Properties predicted by machine learning for possibly hypothetical materials.

According to ML-r2SCAN meta-GGA, La6RhAl (R-3) has an interband ε2 (2 eV) of 20.7.